Surrogate-model predictions for known or invented materials

When Cs4FeCl6F (No. 216) is calculated with ML-HSE06, the predicted minimum direct energy gap is 3.37 eV.

We ran ML-HSE06 on Nb3AsP2O15 (No. 81) and found that its predicted minimum direct energy gap is 4.14 eV.

We ran ML-r2SCAN on Mg2TeO (R3m) and found that its predicted minimum direct energy gap is 1.09 eV.

We ran ML-r2SCAN on Li2Zn4SiO7 (P212121) and found that its predicted minimum direct energy gap is 2.83 eV.

When Ca2MgHgTe4 (No. 12) is calculated with ML-HSEsol, the predicted minimum direct energy gap is 1.39 eV.

We ran ML-HSE06 on K2NaCl3 (No. 63) and found that its predicted minimum direct energy gap is 6.28 eV.

We ran ML-HSE06 on Nd2NiO4 (No. 71) (remark: 4f levels left out) and found that its predicted minimum direct energy gap is 3.25 eV.

We ran ML-r2SCAN+rVV10 on NaHI (No. 12) and found that its predicted minimum direct energy gap is 5.07 eV.

We ran ML-HSE06 on Ra3Li8In6Sn2O12 (No. 97) and found that its predicted minimum direct energy gap is 1.76 eV.

We ran ML-r2SCAN on Ni(HSeO3)2 (No. 14) and found that its predicted minimum direct energy gap is 3.57 eV.

When Cs2Sc2PaTe6 (No. 12) is calculated with ML-r2SCAN+rVV10, the predicted minimum direct energy gap is 0.56 eV.

We ran ML-HSE06 on Li2Ag2UTe4 (No. 12) and found that its predicted minimum direct energy gap is 1.32 eV.